Surrogate-model predictions

Calculations on O migration by the interstitial mechanism in SiC [F-43m] (3C, charge -2) with ML-estimated HSE06 yield a migration barrier of 2.53 eV. With ML-estimated HSE06, we obtain for the Na–Hf complex (Na<sub>i</sub>–Hf<sub>Ga</sub>) in alpha-GaN a pairing energy (energy cost of separating the pair) for p-type limit, E<sub>F</sub> = E<sub>v</sub> of -0.38 eV. Calculations on Cd on Si's site next to Te on O's site in alpha-quartz SiO2 [P3221] with ML-estimated HSE06 yield a pairing energy (energy cost of separating the pair) for Cd<sub>Si</sub><sup>+1</sup> + Te<sub>O</sub><sup>+2</sup> -> (Cd<sub>Si</sub>-Te<sub>O</sub>)<sup>+3</sup> of 5.96 eV. With ML-HSE06, we obtain for diffusion of the Lu<sub>Ga</sub>-Va<sub>Ga</sub> complex in β-Ga<sub>2</sub>O<sub>3</sub> [C2/m] (-3 charge state) a migration barrier of 2.14 eV. Calculations on Lu on Hf's site next to Sn on Hf's site in monoclinic HfO2 [P21/c] with ML-estimated HSE06 yield a pairing energy (energy cost of separating the pair) for E<sub>F</sub> = E<sub>v</sub> + E<sub>g</sub>/2 of 0.06 eV. Calculations on Mo<sub>i</sub> migration in bixbyite In<sub>2</sub>O<sub>3</sub> [Ia-3] (+1 charge state) with estimated r2SCAN yield a migration barrier of 1.36 eV. With estimated HSE06, we obtain for the Ga–Be complex (Ga<sub>Zr</sub>–Be<sub>Zr</sub>) in monoclinic ZrO<sub>2</sub> [P2<sub>1</sub>/c] a pairing energy (energy cost of separating the pair) for n-type limit, E<sub>F</sub> = E<sub>c</sub> of 0.02 eV. Calculations on the K–Zn complex (K<sub>i</sub>–Zn<sub>Al</sub>) in corundum (Al<sub>2</sub>O<sub>3</sub>) with ML-estimated HSE06 yield a pairing energy (energy cost of separating the pair) for Zn<sub>Al</sub><sup>0</sup> + K<sub>i</sub><sup>+1</sup> -> (Zn<sub>Al</sub>-K<sub>i</sub>)<sup>+1</sup> of 0.36 eV. With ML-estimated HSE06, we obtain for the Li–Cl complex (Li<sub>i</sub>–Cl<sub>i</sub>) in diamond cubic Si a pairing energy (energy cost of separating the pair) for Cl<sub>i</sub><sup>0</sup> + Li<sub>i</sub><sup>+1</sup> + e⁻ -> (Cl<sub>i</sub>-Li<sub>i</sub>)<sup>0</sup> of 0.68 eV. Calculations on the K–Lu complex (K<sub>i</sub>–Lu<sub>Si</sub>) in Si<sub>2</sub>N<sub>2</sub>O [Cmc2<sub>1</sub>] with ML-estimated HSE06 yield a pairing energy (energy cost of separating the pair) for neutral defects of 5.92 eV. With estimated HSE06, we obtain for the Ti–Li complex (Ti<sub>B</sub>–Li<sub>B</sub>) in hexagonal BN (remark: shallow levels aren't counted) a (0/+1) defect level above the top of the valence band of 1.37 eV.